## Ta$_{2}$Nb$_{3}$Te$_{4}$ [C2/m]
ML-DFT (r2SCAN) results
ΔH$_{f}$: -0.36 eV/atom

## SiO2 [I-42d], interstitial H
ML-r2SCAN with HSE06 band edges results
remark: further charges may be stable
(-/0) level relative to the valence band maximum: 5.33 eV

## P3$_{1}$21 AlPO$_{4}$(0001) with an I4/mcm Zr$_{2}$Ni(110) overlayer
ML-r2SCAN+rVV10 with HSE06 band edges results
remark: this method failed a lab check
electron injection barrier: 2.31 eV

## Rb3PbZn2F9 [P-3m1], (0001) surface
ML-r2SCAN+U results
ionization energy: 5.56 eV